Estimates, from a fitted model

# ML-estimated band gap [eV]; ML-estimated modulus of compression [GPa]; ML-estimated mean atomic volume [Å³]
Na8N2Se, 1.48 30 20.9
Nd0.75Ce0.25MnPS, 0.59 68 20.7
MgCuTlSiS4, 2.53 54 21.8
Ga0.85In0.15As0.059Sb0.941, 0.57 56 29.0
Bi2Se1.93S1.07, 0.40 44 27.5
Ta1.7Sb0.3NiS6, 0.81 51 19.36
Gd2KSbO6, 4.39 110 14.55
Ca2ErScCo2O8, 2.12 160 11.09
BaLi2GeS3.6Se0.4, 3.34 42 22.4
La0.97Ce0.03Br2.25I0.75 (P6_3/m, #176), 4.46 29 33.1
Sb0.97Re0.03O2, 2.95 90 13.20
InCuSe0.67S1.33, 1.27 63 22.1
Na3FeS4, 1.52 27 22.2
Nd3ErS6, 2.27 79 23.2
CaZnSnSe4 (Ama2), 2.00 34 26.8
Al2K3AsSe7, 2.04 17 29.3